Estimates for ideal, clean interfaces

estimated r2SCAN+rVV10 run on Cmcm YGe3(010) on Fm-3m LaSe(100) finished: work of separation W_sep = 1.81 J/m2